Q: What does ML-r²SCAN give for Hf3ZrV6Cr2Pd36 (space group P-4)?
A: The elastic constant (C11) is 252 GPa.

Task: estimate the ML-r²SCAN result for monoclinic C6CoCs2N9Na2 (space group P21/c).
Answer: elastic constant (C11) 33 GPa

Q: What does ML-r²SCAN give for TaCo2GaB (space group I4mm)?
A: The elastic constant (C11) is 360 GPa.

Q: What does ML-r²SCAN give for tetragonal MnScTi2 (space group P4/mmm)?
A: The elastic constant (C11) is 155 GPa.

Task: estimate the ML-r²SCAN result for rhombohedral Au6BaSb (space group R-3m).
Answer: elastic constant (C11) 109 GPa

Q: What does ML-r²SCAN give for monoclinic Co4Sc5Zr (space group Cm)?
A: The elastic constant (C11) is 140 GPa.

Q: What does ML-r²SCAN give for Au5Sn4Ge (space group R-3m)?
A: The elastic constant (C11) is 114 GPa.

Task: estimate the ML-r²SCAN result for orthorhombic CH5NTeZn (space group Pbca).
Answer: elastic constant (C11) 33 GPa

Q: What does ML-r²SCAN give for triclinic FeO6SrTeW (space group P1)?
A: The elastic constant (C11) is 142 GPa.

Task: estimate the ML-r²SCAN result for Zr4RuPd (space group Cmmm).
Answer: elastic constant (C11) 213 GPa

Q: What does ML-r²SCAN+rVV10 give for triclinic C18H12Ge2O4Zn (space group P-1)?
A: The elastic constant (C11) is 27 GPa.

Q: What does ML-r²SCAN+U give for monoclinic As2O8V3 (space group P21/c)?
A: The elastic constant (C11) is 103 GPa.

Task: estimate the ML-r²SCAN result for tetragonal Ge3Nb5 (space group I4/mcm).
Answer: elastic constant (C11) 353 GPa

Q: What does ML-r²SCAN give for orthorhombic Ir3Si5Y2 (space group Ibam)?
A: The elastic constant (C11) is 272 GPa.

Q: What does ML-r²SCAN give for cubic AlRu2Ta (space group Fm-3m)?
A: The elastic constant (C11) is 474 GPa.

Q: What does ML-r²SCAN give for tetragonal Ca4Rh (space group I41/amd)?
A: The elastic constant (C11) is 48 GPa.

Q: What does ML-r²SCAN give for Zr12Cu3Bi (space group P4/mmm)?
A: The elastic constant (C11) is 148 GPa.

Task: estimate the ML-r²SCAN+rVV10 and r²SCAN result for tetragonal Ag2CaS4Sn (space group I-42m).
Answer: elastic constant (C11) 63 GPa

Q: What does ML-r²SCAN give for orthorhombic BiGe4Sn (space group Cmcm)?
A: The elastic constant (C11) is 95 GPa.

Q: What does ML-r²SCAN give for hexagonal Au2Mg3PtZr3 (space group P-62m)?
A: The elastic constant (C11) is 159 GPa.

Task: estimate the ML-r²SCAN result for tetragonal Ni4Sc6TeZr (space group P4/nmm).
Answer: elastic constant (C11) 151 GPa

Task: estimate the ML-r²SCAN result for Ba2V2O7 (space group Imma).
Answer: elastic constant (C11) 154 GPa

Task: estimate the ML-r²SCAN result for orthorhombic PRh2Sb (space group Pmc21).
Answer: elastic constant (C11) 254 GPa

Task: estimate the ML-r²SCAN result for AgPt5Bi (space group P4/mmm).
Answer: elastic constant (C11) 223 GPa